Estimates, from a fitted model

Columns: ML-estimated band gap [eV]; ML-estimated atomic volume Ω [Å³]
LiEr<sub>2</sub>Hf<sub>3</sub>Te<sub>5</sub>: 0.52 25.4
Dy<sub>2</sub>BaAl<sub>2</sub>O<sub>7</sub>: 5.7 12.15
Cu3Eu2In3S8: 1.9 21.9
Sm2ZnSe4: 1.9 26.4
Mn<sub>4</sub>As<sub>2</sub>Cl<sub>3</sub>: 2.2 20.9
I<sub>3</sub>S<sub>1.9</sub>SbSe<sub>0.1</sub>Sn<sub>2</sub>: 1.6 32.9
LaSmO<sub>3</sub>: 5.2 15.78
Rb<sub>2</sub>Hg<sub>3</sub>Se<sub>4</sub>: 2.0 30.2